Rough figures, taken from calculations and perturbed at random.

Approximate HSE06 hybrid DFT predicts the metastable trap depth E_c − E_t (1+/0) for the Te-vacancy pair (Te_P–v_P) in zinc blende GaP (F-43m, no. 216) (remark: Te_P–v_P can rearrange into a lower defect) to be 1.61 eV.
The approximate HSE06 hybrid DFT data give the metastable trap depth E_c − E_t (7+/6+) for the Lu-S pair (Lu_Hf–S_O) in baddeleyite-type HfO2 (remark: Lu_Hf–S_O(+7) may not be converged; a level of Lu_Hf–S_O may be missing) as about 4.77 eV.
Next is Ga on Si's site next to P on Si's site in alpha-quartz SiO2 (P3221), where approximate HSE06 hybrid DFT puts the metastable trap depth E_c − E_t (0/1-) at about 0.0 eV.
Our approximate HSE06 hybrid DFT estimate of the metastable trap depth E_c − E_t (2-/3-) for the Sr-Ta pair (Sr_Hf–Ta_Hf) in HfO2 (Pca2_1, no. 29) is about 0.00 eV.
